Surrogate-model predictions

When Pnma HfSi(210) on Pnma Cr3C2(001) is calculated with ML-r2SCAN+rVV10, the work of separation is 3.7 J/m².
We ran ML-r2SCAN+rVV10 on Ni₂Si (101) on top of Pd₂B (110) and found that its work of separation is 3.1 J/m².
When I4/mcm Nb5Ge3(110) on R-3c Al2O3(01-12) is calculated with ML-r2SCAN+rVV10 (remark: this method failed a lab check: work of separation), the work of separation is 1.6 J/m².
When Fm-3m TaC(100) on P42/mnm MgH2(100) is calculated with ML-r2SCAN+rVV10 (remark: this method failed a lab check: work of separation), the work of separation is 1.6 J/m².
When CrB (010) on top of Zr₅Al₃C (10-10) is calculated with ML-r2SCAN+rVV10, the work of separation is 4.8 J/m².
We ran ML-r2SCAN+rVV10 on ZrNi₃ (10-10) on top of NaMgF₃ (010) (remark: this method failed a lab check: work of separation) and found that its work of separation is 1.1 J/m².
When In(101) on Ti-ended Ti2AlC(0001) (211 MAX structure) is calculated with ML-r2SCAN+rVV10 (remark: this method has passed no lab check, and failed one on pairs that react), the work of separation is 3.2 J/m².
We ran ML-r2SCAN+rVV10 on MoN (10-10) on top of Cu₂CdSnS₄ (001) (remark: this method failed a lab check: work of separation) and found that its work of separation is 1.3 J/m².
We ran ML-r2SCAN+rVV10 on Na(110) on MoN(0001) (δ-MoN structure) (remark: this method has passed no lab check, and failed one on pairs that react) and found that its work of separation is 1.9 J/m².
When Pm-3m ThRh3(111) on Fm-3m CoSi2(111) is calculated with ML-r2SCAN+rVV10, the work of separation is 3.7 J/m².
We ran ML-r2SCAN+rVV10 on Ti₃B₄ (001) on top of PtO₂ (100) (remark: this method failed a lab check: work of separation) and found that its work of separation is 5.7 J/m².
We ran ML-r2SCAN+rVV10 on PdTe (0001) on top of NbB (111) and found that its work of separation is 3.4 J/m².
We ran ML-r2SCAN+rVV10 on NbPd₃ (112) on top of Bi₂O₂Se (112) (remark: this method failed a lab check: work of separation) and found that its work of separation is 1.9 J/m².
We ran ML-r2SCAN+rVV10 on Nb₃B₂ (100) on top of VP (10-10) and found that its work of separation is 5.4 J/m².
When Cu (100) on top of Ba₂Nb₅O₉ (001) is calculated with ML-r2SCAN+rVV10, the work of separation is 1.5 J/m².
When LaSb (100) on top of HgIn (11-20) is calculated with ML-r2SCAN+rVV10, the work of separation is 0.9 J/m².